A fitted model's guesses for materials that may not exist:

At the ML-r²SCAN level, MgLi2GeTe4 (010) (Pmn21, orthorhombic) shows a surface energy σ of 0.18 J/m2.